Estimated by a model fitted to DFT

## rutile tin dioxide, Ga-Zr pair (Ga_Sn–Zr_Sn)
surrogate HSE06 results
binding energy Eb for (Ga_Sn-Zr_Sn) (q = 0) formed from Ga_Sn (q = 0) + Zr_Sn (q = 0) (isolated defects minus complex): 0.28 eV

## α-Al2O3 (R-3c), K on Al's site next to Sn on Al's site
estimated HSE06 results
remark: shallow levels aren't counted
(3+/2+) thermodynamic transition level above the valence band edge: 0.03 eV